Machine-learning estimates, not calculations

compound & theory & remark & result \\
\hline
X2 oxyorthosilicate-type Y2SiO5(001) with a Ga(010) overlayer & ML-predicted r2SCAN+rVV10 & this method failed a lab check: a work of adhesion's change between two substrates & interface separation energy 0.92 J m⁻² \\
P63/mcm Ta5N6(0001) on Cmce Ga(001) & ML-predicted r2SCAN+rVV10 & - & work of separation per unit area 2.48 J m⁻² \\
Fd-3m LaMg2(111) on P21/c Co2Al9(101) & ML-predicted r2SCAN+rVV10 & - & work of separation per unit area 2.8 J m⁻² \\
L12 Ni3Si(110)/cubic Ge(110) stack & ML-predicted r2SCAN+rVV10 & this method failed a lab check: work of separation & work of separation per unit area 3.59 J m⁻² \\
Fd-3m LaRh2(111) on P-3m1 SnS2(0001) & ML-predicted r2SCAN+rVV10 & this method failed a lab check: work of separation & work of separation per unit area 1.89 J m⁻² \\
P63/mmc Ti(10-11) on Pm-3m TbHg(111) & ML-predicted r2SCAN+rVV10 & - & work of separation per unit area 2.98 J m⁻² \\
tetragonal ZrSiSe(001)/CsCl-type YbIn(110) stack & ML-predicted r2SCAN+rVV10 & - & work of separation per unit area 1.08 J m⁻² \\
cubic YB12(100)/D022 NbGa3(112) stack & ML-predicted r2SCAN+rVV10 & - & work of separation per unit area 3.5 J m⁻² \\
bcc Cr(100)/bcc K(110) stack & ML-predicted r2SCAN+rVV10 & - & work of separation per unit area 0.71 J m⁻² \\
Pnma Ru2Si(001) on I-42d CuInS2(103) & ML-predicted r2SCAN+rVV10 & this method failed a lab check: work of separation & work of separation per unit area 2.41 J m⁻² \\
cubic NdB6(111)/γ-Li3PO4(100) stack & ML-predicted r2SCAN+rVV10 & this method failed a lab check: work of separation & work of separation per unit area 0.74 J m⁻² \\
AlB2-type YSi2(10-11)/cubic VN(100) stack & ML-predicted r2SCAN+rVV10 & - & work of separation per unit area 1.17 J m⁻² \\
Cmcm ZrSi(001) on P63/mmc Os(10-11) & ML-predicted r2SCAN+rVV10 & - & work of separation per unit area 4.98 J m⁻² \\
P63/mcm Y5Ge3(10-10) on Fd-3m YRh2(110) & ML-predicted r2SCAN+rVV10 & - & work of separation per unit area 3.51 J m⁻² \\
hexagonal Be(0001)/rhombohedral Pd20Te7(11-20) stack & ML-predicted r2SCAN+rVV10 & - & work of separation per unit area 2.7 J m⁻² \\
orthorhombic InBr(110)/orthorhombic Ag2SiO3(010) stack & ML-predicted r2SCAN+rVV10 & - & work of separation per unit area 0.97 J m⁻² \\